# Machine-learning estimates for real and hypothetical materials

We ran ML-r2SCAN+rVV10 on the NbN(100)/single-layer SnS2 contact and found that its work per unit area to rigidly separate the interface is 2.9 J/m².
We ran ML-r²SCAN on amorphous 60Al2O3–33.6SiO2–6.4BaO (mol%) (remark: a learned potential made the glass) and found that its static dielectric constant is 8.